Learned estimates of DFT results for possibly hypothetical materials.

With ML-r²SCAN, we obtain for Ag₂(NO₃)Cl (No. 62) a Poisson ratio of 0.399.

With ML-r²SCAN, we obtain for BaCu4S4 (I4/m) a lead of parallel spins over the best other order of 1 meV per magnetic atom.

With ML-r²SCAN, we obtain for Sr₂CaLaMg₈Mn₄ (No. 164) a Poisson ratio of 0.244.

Calculations on Zn₃Ni₄ (No. 139) with ML-r²SCAN yield an interband ε2 (3 eV) of 9.1.

With ML-r²SCAN, we obtain for CdZnO2 (Pmn21) a highest polar longitudinal frequency of 546 cm-1.

Calculations on NaHTe (P21/m) with ML-r²SCAN + SOC yield a conduction spin splitting coefficient α of 0.0000 eV Å.

Calculations on La₃Co₂ (No. 167) with ML-r²SCAN yield an elastic constant (C12) of 31 GPa.

With ML-r²SCAN+rVV10, we obtain for C₁₀H₁₆B₂N₂O₂ (No. 15) a cohesive energy of 4.75 eV/atom.

Calculations on InSnSe₅ (No. 5) with ML-r²SCAN+rVV10 and r²SCAN yield a hole polaron binding of 22.8 meV.

Calculations on Ca₂Ni₆P₃ (No. 189) with ML-r²SCAN yield an interband ε2 (0.5 eV) of 52.

Calculations on the (001) CuCaO₂ surface (No. 67) (from the bulk band edges) with ML-r²SCAN yield an electron affinity of 2.25 eV.

Calculations on Tl(0001) on Ni2Si(101) (Co2Si structure) with ML-r²SCAN+rVV10 (remark: this method failed a lab check) yield a contact angle of 0 degrees.